This document contains no calculations or measurements, only machine-learned estimates of what each named method would give. Some random noise has been added.

Based on ML-r2SCAN, the segregation energy per dopant atom for the Zr_i defect at the Ge(001) face beneath a layer of amorphous Sc0.9Si0.1O1.55 (remark: an idealized interface; a learned potential made the glass) is estimated at -5.97 eV.
ML-HSE06 predicts the binding energy (separated minus paired, all defects neutral) for one La atom in place of a host N atom immediately neighbouring an interstitial Mo atom in Si2N2O to be 4.64 eV.
Density functional theory with ML-HSE06 puts the neutral-pair binding energy (positive when the pair is more stable than its separate neutral parts) for the 1NN complex of Al on the Hf sublattice with a vacancy left by a missing Hf atom in HfZrO4 at 0.5 eV.
With ML-HSE06, the pair stabilization energy (energy saved by combining two neutral defects into a neutral complex) for As at a site normally held by O immediately neighbouring the W_i defect in quartz-type GeO2 is 2.9 eV.
The relaxed work of separation (impurity left on the energetically preferred surface) that ML-r2SCAN assigns to the Pd(111)/BaO-ended cubic perovskite-type BaSnO3(001) boundary decorated with F at 6.9 atoms per nm² (remark: not checked against measurements) is about 0.7 J/m2.
In the case of one La atom in place of a host W atom and Sb on the S sublattice side by side in bulk 2H-WS2, the complex binding energy (sum of the two neutral formation energies minus that of the neutral pair) from ML-HSE06 is about 0.1 eV.
